# Estimates from a network trained on simulations for possibly hypothetical materials (not simulated directly)

Crystal  Space group  Method  Plasma frequency [eV]
orthorhombic Nb6AsSe2  No. 58  ML-r2SCAN  2.7
Ca5Pu3N8  R-3m  ML-r2SCAN  0.7
tetragonal Sc7InGa15Ag3  No. 127  ML-r2SCAN  3.4
Ca2Cu3Si  P63/mmc  ML-r2SCAN  3.7
cubic Na4SrSn3O12  No. 229  ML-r2SCAN  1.6
VCoNiAl  F-43m  ML-r2SCAN  2.8
orthorhombic Sr3C3Ga8  No. 71  ML-r2SCAN  3.1
hexagonal Zr3BGa3Ge2  No. 189  ML-r2SCAN  3.2
trigonal Pt3Be2  No. 164  ML-r2SCAN  7.0
tetragonal ZrSn3  No. 99  ML-r2SCAN  4.1
orthorhombic CsRuIrGeAs  No. 44  ML-r2SCAN  3.0
orthorhombic Y6Cu2Ag8Pd  No. 65  ML-r2SCAN  3.6